A fitted model's guesses for materials that may not exist

Task: estimate the ML-r²SCAN+rVV10 result for the As(01-12)/PtTe2 monolayer junction.
Answer: unrelaxed W_sep 0.38 J m⁻²